Surrogate-model predictions

SiC, Mg interstitial carrying total charge +2, 3C | estimated r2SCAN | migration barrier: 2.51 eV
Ga2O3 (C2/m), mobile interstitial Al in charge state +1, β-phase | ML-predicted r2SCAN | migration barrier: 1.38 eV
GaSb (F-43m), substitutional Li on the Ga sublattice diffusing with a Ga vacancy, q = +1, zinc-blende | surrogate r2SCAN | kinetic barrier to long-range diffusion: 1.25 eV
orthorhombic YF3, Ta(i) [+5] | surrogate r2SCAN | kinetic barrier to long-range diffusion: 2.51 eV
Y3Al5O12 (Ia-3d), Ta(i) with charge +3, garnet | ML-r2SCAN | kinetic barrier to long-range diffusion: 1.49 eV
WC-type TaN, substitutional Re on the N sublattice diffusing with a N vacancy | ML-r2SCAN | migration barrier: 4.87 eV
θ-Al2O3, substitutional Fe on the Al sublattice diffusing with a Al vacancy in charge state -4 | ML-estimated r2SCAN | migration barrier: 2.38 eV
SnO2 (P42/mnm), +1 state of interstitial Br atoms, rutile | ML-HSE06 | migration barrier: 0.55 eV
Si, +2 state of the N_Si–V_Si complex, diamond-cubic | estimated r2SCAN | rate-limiting migration barrier: 2.89 eV
zinc-blende ZnSe, diffusing Ti interstitials in the +4 charge state | estimated r2SCAN | energy barrier for diffusion (excluding formation): 1.77 eV
ZnO, S(i) in charge state -2, wurtzite | estimated HSE06 | long-range migration barrier: 1.09 eV
SiO2 (P3221), Cu on interstitial sites carrying total charge -1, α-quartz | ML-predicted r2SCAN | migration enthalpy: 0.21 eV
zircon, ZrSiO4, Hf_int carrying total charge +4 | surrogate r2SCAN | activation energy for migration: 1.04 eV
MgO, +3 state of N in interstitial configuration, rock-salt | ML-predicted HSE06 | migration barrier: 1.52 eV
CaF2 (Fm-3m), N migration by the interstitial mechanism, fluorite-type, charge -3 | ML-predicted HSE06 | migration barrier: 1.33 eV
La2O3 (P-3m1), vacancy-mediated C diffusion, hexagonal, on O's site, paired with a vacancy of O, charge -2 | ML-predicted HSE06 | kinetic barrier to long-range diffusion: 2.14 eV
BeO (P63mc), Re in interstitial configuration carrying total charge +3, wurtzite | ML-predicted r2SCAN | activation energy for migration: 2.47 eV
AlAs (F-43m), migration of interstitial Au, zinc-blende, charge +1 | estimated r2SCAN | rate-limiting migration barrier: 0.49 eV
Cu2O, mobile interstitial Mo carrying total charge +3, cuprite | ML-predicted r2SCAN | migration barrier: 1.08 eV
rutile TiO2, As interstitial [-1] | ML-r2SCAN | kinetic barrier to long-range diffusion: 0.99 eV
GaN (P63mc), interstitial selenium diffusion, wurtzite, charge +2 | surrogate HSE06 | rate-limiting migration barrier: 1.26 eV
HfO2, Fe_Hf bound to a nearest-neighbour Hf vacancy carrying total charge 0, monoclinic | estimated HSE06 | activation energy for migration: 3.29 eV
CdTe (F-43m), 0 state of the He interstitial, zinc-blende | surrogate r2SCAN | activation energy for migration: 0.55 eV
monoclinic ZrO2, Ag_int carrying total charge 0 | surrogate HSE06 | energy barrier for diffusion (excluding formation): 2.01 eV